Estimates for ideal, clean interfaces

| Crystal | Functional | Remark | Work of separation [J/m²] |
|---|---|---|---|
| Fd-3m CoCr2O4(100) on I4/m Ba2CaWO6(001) | ML-estimated r2SCAN+rVV10 | - | 2.2 |
| monoclinic YTaO4(010) covered by orthorhombic Zn2SnO4(011) [spinel (111)] | ML-estimated r2SCAN+rVV10 | - | 1.5 |
| P-6m2 MoC(10-10) on I4/mcm CoSn2(110) | ML-estimated r2SCAN+rVV10 | - | 2.6 |
| fcc Au(100) covered by tetragonal Hf2Ge(101) | ML-estimated r2SCAN+rVV10 | - | 3.3 |
| monoclinic Nb2Se(001) covered by orthorhombic YGe3(010) | ML-estimated r2SCAN+rVV10 | - | 1.7 |
| Fm-3m Al(100) on I41/amd ZrSiO4(100) | ML-estimated r2SCAN+rVV10 | this method failed a lab check: work of separation | 0.9 |
| orthorhombic FeAl3Si2(001) covered by pyrite-type PdAs2(100) | ML-estimated r2SCAN+rVV10 | - | 2.4 |
| tetragonal SrWO4(112) covered by hexagonal NbSi2(10-11) | ML-estimated r2SCAN+rVV10 | this method failed a lab check: work of separation | 1 |
| trigonal Ti2O(01-11) covered by monoclinic NbAs2(001) | ML-estimated r2SCAN+rVV10 | - | 2.9 |
| P63/mmc BaAgSb(11-20) on R-3m RbLaS2(10-14) | ML-estimated r2SCAN+rVV10 | - | 0.6 |
| rhombohedral AlF3(11-20) covered by cubic Ni3Ge(110) | ML-estimated r2SCAN+rVV10 | this method failed a lab check: work of separation | 0.7 |
| cubic SnF3(110) covered by orthorhombic FeAl3Si2(001) | ML-estimated r2SCAN+rVV10 | this method failed a lab check: work of separation | 2.1 |
| olivine-structured BeAl2O4(100) covered by Ga(010) | ML-estimated r2SCAN+rVV10 | this method failed a lab check: a work of adhesion's change between two substrates | 1.4 |
| R-3m TlSbTe2(0001) on P63/m Si3N4(10-10) | ML-estimated r2SCAN+rVV10 | - | 0.6 |
| P42/mnm GeO2(100) on Pnma SrZnO2(001) | ML-estimated r2SCAN+rVV10 | - | 1.3 |
| P3121 GeO2(10-10) on Cmce BaSiN2(010) | ML-estimated r2SCAN+rVV10 | - | 1.4 |